Note: every value here is a machine-learned estimate of the named method's result; none was calculated or measured. Some random noise has been added.

The surrogate r2SCAN data give the energy of segregation (dopant at the optimal interface site minus dopant in the semiconductor) for a single Zr interstitial at the interface between SrSi and SiGe(110) (remark: an idealized interface) as -1.9 eV.
At the surrogate r2SCAN level, the solute segregation energy (energy with the dopant at its preferred interface site less that with it in the semiconductor) for a single Ni interstitial at the Ge(001) face beneath a layer of Ti2N (remark: an idealized interface) is -2.09 eV.
Modelling Zr at an interstitial site located at the Si(111)/HfN boundary (remark: an idealized interface) with surrogate r2SCAN, one finds that the bulk-to-interface segregation energy is -1.49 eV.
For P substituting for Ge at the Ge(111) face beneath a layer of La5Si3 (relaxed from COD 1531377) (remark: an idealized interface), surrogate r2SCAN gives the segregation energy (dopant energy at the best interface site minus that inside the semiconductor) as -0.98 eV.
What does surrogate r2SCAN give for the segregation energy (dopant energy at the best interface site minus that inside the semiconductor) of interstitial O at the interface of Si(110) with an overlayer of NbB2 (AlB2 type) (remark: an idealized interface)? about -0.18 eV.
